In place of calculations or measurements, all entries below give a machine-learned model's estimate of what the named method would yield. Some random noise has been added.

Method: ML-predicted DFT-HSE06; property: pair binding energy (neutral pair from neutral constituents, positive = bound); structure: Au on Ge's site next to Pt on Ge's site in zinc-blende SiGe (F-43m, an ordered alloy); value: 0.7 eV.
This section concerns an As(Si)-O(Ge) pair in zinc blende SiGe (ordered arrangement of the alloy atoms), whose binding energy (positive if they attract) (between neutral defects) in ML-predicted DFT-HSE06 is 1.4 eV.
Method: ML-predicted DFT-HSE06; property: total cluster binding energy; structure: a vacancy decorated with three Ge and one Zn on adjacent substitutional sites in silicon (remark: all defects neutral); value: 3.2 eV.
Checked the ML-predicted DFT-HSE06 interstitial-to-cluster binding energy for a vacancy with two Mg on neighbouring lattice sites in diamond-cubic Ge (Fd-3m) after capturing a single C interstitial (remark: all defects neutral) and got 3.70 eV.
